## V(110)/CoSi(110) (FeSi structure)
ML-r2SCAN+rVV10 results
remark: this method failed a lab check
work of separation (WoS): 4.51 J m⁻²

## HfVS4 (C2/m)
ML-r2SCAN+rVV10 results
formation energy from the elements: -1.37 eV atom⁻¹